1. amorphous Ti₀.₅₄Al₀.₂₅Y₀.₂₁O₀.₇₁N₀.₇₁: ML-r2SCAN with HSE06's shift (remark: a learned potential made the glass; this method failed a lab check) predicted optical band gap (Tauc) 3.19 eV
2. amorphous Si97Ca3 oxynitride with 39% N: ML-r2SCAN with HSE06's shift (remark: a learned potential made the glass; this method failed a lab check) predicted optical band gap (Tauc) 5.29 eV
3. amorphous Al oxynitride with 20% N: ML-r2SCAN with HSE06's shift (remark: a learned potential made the glass; this method failed a lab check) predicted optical band gap (Tauc) 4.75 eV
4. amorphous Ge13Se52Te35: ML-r2SCAN with HSE06's shift (remark: a learned potential made the glass; this method failed a lab check) predicted optical band gap (Tauc) 1.00 eV
5. amorphous SrO–ZrO₂–BaO–HfO₂ (43 mol% SrO, 40 mol% ZrO₂, 12 mol% BaO, 5 mol% HfO₂): ML-r2SCAN with HSE06's shift (remark: a learned potential made the glass; this method failed a lab check) predicted optical band gap (Tauc) 5.11 eV
6. amorphous Bi₂O₃–MgO (90.5 mol% Bi₂O₃, 9.5 mol% MgO): ML-r2SCAN with HSE06's shift (remark: a learned potential made the glass; this method failed a lab check) predicted optical band gap (Tauc) 2.95 eV
7. amorphous Si₉Te₅₃S₃₈ (at.%): ML-r2SCAN with HSE06's shift (remark: a learned potential made the glass; this method failed a lab check) predicted optical band gap (Tauc) 0.70 eV
8. amorphous B₂O₃–Al₂O₃–TeO₂ (29.7 mol% B₂O₃, 26.6 mol% Al₂O₃, 43.8 mol% TeO₂): ML-r2SCAN with HSE06's shift (remark: a learned potential made the glass; this method failed a lab check) predicted optical band gap (Tauc) 4.23 eV
9. amorphous ZrO₂–TiO₂–SiO₂–Bi₂O₃ (47.7 mol% ZrO₂, 37.3 mol% TiO₂, 11.4 mol% SiO₂, 3.6 mol% Bi₂O₃): ML-r2SCAN with HSE06's shift (remark: a learned potential made the glass; this method failed a lab check) predicted optical band gap (Tauc) 4.22 eV
10. amorphous Ge₁₁Te₄₀Se₄₉ (at.%): ML-r2SCAN with HSE06's shift (remark: a learned potential made the glass; this method failed a lab check) predicted optical band gap (Tauc) 0.91 eV
11. amorphous Fe₄₇Ga₁₇Al₅S₃₁ (at.%): ML-r2SCAN with HSE06's shift (remark: a learned potential made the glass; this method failed a lab check) predicted optical band gap (Tauc) 2.26 eV
12. amorphous Ge₄₂As₁₇Te₄₁ (at.%): ML-r2SCAN with HSE06's shift (remark: a learned potential made the glass; this method failed a lab check) predicted optical band gap (Tauc) 0.41 eV
13. amorphous Al₂O₃–B₂O₃ (86 mol% Al₂O₃, 14 mol% B₂O₃): ML-r2SCAN with HSE06's shift (remark: a learned potential made the glass; this method failed a lab check) predicted optical band gap (Tauc) 5.81 eV
14. amorphous Hf₀.₃₆Al₀.₃La₀.₃Zr₀.₀₄O₁.₁₉N₀.₃₄: ML-r2SCAN with HSE06's shift (remark: a learned potential made the glass; this method failed a lab check) predicted optical band gap (Tauc) 3.98 eV
15. amorphous SiO₂–SrO–B₂O₃ (64.9 mol% SiO₂, 27 mol% SrO, 8.1 mol% B₂O₃): ML-r2SCAN with HSE06's shift (remark: a learned potential made the glass; this method failed a lab check) predicted optical band gap (Tauc) 6.54 eV
16. amorphous Si₀.₈Mg₀.₂O₁.₀₄N₀.₅₁: ML-r2SCAN with HSE06's shift (remark: a learned potential made the glass; this method failed a lab check) predicted optical band gap (Tauc) 5.43 eV
17. amorphous Sc37Al31Zr32 oxide: ML-r2SCAN with HSE06's shift (remark: a learned potential made the glass; this method failed a lab check) predicted optical band gap (Tauc) 5.38 eV
18. amorphous W78As18P4 oxide: ML-r2SCAN with HSE06's shift (remark: a learned potential made the glass; this method failed a lab check) predicted optical band gap (Tauc) 3.98 eV
19. amorphous Ge₃₁Te₁₁S₅₈ (at.%): ML-r2SCAN with HSE06's shift (remark: a learned potential made the glass; this method failed a lab check) predicted optical band gap (Tauc) 1.73 eV
20. amorphous Zr₀.₅₃Mg₀.₃₂Zn₀.₁₅O₀.₆₁N₀.₆₁: ML-r2SCAN with HSE06's shift (remark: a learned potential made the glass; this method failed a lab check) predicted optical band gap (Tauc) 3.12 eV
21. amorphous Al₂O₃–Ga₂O₃–La₂O₃ (57 mol% Al₂O₃, 32 mol% Ga₂O₃, 11 mol% La₂O₃): ML-r2SCAN with HSE06's shift (remark: a learned potential made the glass; this method failed a lab check) predicted optical band gap (Tauc) 5.03 eV
22. amorphous Ge₁₅Sb₃₀Se₅₁S₄ (at.%): ML-r2SCAN with HSE06's shift (remark: a learned potential made the glass; this method failed a lab check) predicted optical band gap (Tauc) 1.21 eV
23. amorphous Y₂O₃–ZrO₂–HfO₂ (42.9 mol% Y₂O₃, 30 mol% ZrO₂, 27.1 mol% HfO₂): ML-r2SCAN with HSE06's shift (remark: a learned potential made the glass; this method failed a lab check) predicted optical band gap (Tauc) 5.34 eV
24. amorphous Hf71Si29 oxynitride with 34% N: ML-r2SCAN with HSE06's shift (remark: a learned potential made the glass; this method failed a lab check) predicted optical band gap (Tauc) 3.89 eV
25. amorphous Nb46Ba39W15 oxide: ML-r2SCAN with HSE06's shift (remark: a learned potential made the glass; this method failed a lab check) predicted optical band gap (Tauc) 4.60 eV
26. amorphous Ge₃₉Si₁₄Te₁₀Se₃₇ (at.%): ML-r2SCAN with HSE06's shift (remark: a learned potential made the glass; this method failed a lab check) predicted optical band gap (Tauc) 0.84 eV
27. amorphous Ga₂O₃–Al₂O₃–La₂O₃ (57 mol% Ga₂O₃, 25 mol% Al₂O₃, 18 mol% La₂O₃): ML-r2SCAN with HSE06's shift (remark: a learned potential made the glass; this method failed a lab check) predicted optical band gap (Tauc) 4.47 eV
28. amorphous Sb30S23Te35Se12: ML-r2SCAN with HSE06's shift (remark: a learned potential made the glass; this method failed a lab check) predicted optical band gap (Tauc) 0.86 eV
29. amorphous SrO–ZrO₂–La₂O₃ (55.3 mol% SrO, 38.3 mol% ZrO₂, 6.4 mol% La₂O₃): ML-r2SCAN with HSE06's shift (remark: a learned potential made the glass; this method failed a lab check) predicted optical band gap (Tauc) 5.03 eV
30. amorphous Si₈Se₉₂ (at.%): ML-r2SCAN with HSE06's shift (remark: a learned potential made the glass; this method failed a lab check) predicted optical band gap (Tauc) 1.54 eV
31. amorphous Ga₁₉As₃₄Se₄₇ (at.%): ML-r2SCAN with HSE06's shift (remark: a learned potential made the glass; this method failed a lab check) predicted optical band gap (Tauc) 1.35 eV
32. amorphous Al₂O₃–Nb₂O₅ (62 mol% Al₂O₃, 38 mol% Nb₂O₅): ML-r2SCAN with HSE06's shift (remark: a learned potential made the glass; this method failed a lab check) predicted optical band gap (Tauc) 4.38 eV